Task: estimate the ML-DFT (r2SCAN) result for RhSn on AlSb(001).
Answer: interface energy 0.39 J/m²

Task: estimate the ML-DFT (r2SCAN) result for the Lu₅Si₃/diamond(110) interface.
Answer: interface energy 3.73 J/m²

Task: estimate the ML-DFT (r2SCAN) result for CoSi on β-Ga2O3(100).
Answer: interface energy 1.67 J/m²

Task: estimate the ML-DFT (r2SCAN) result for the WSi₂/InAs(001) interface.
Answer: interface energy 1.95 J/m²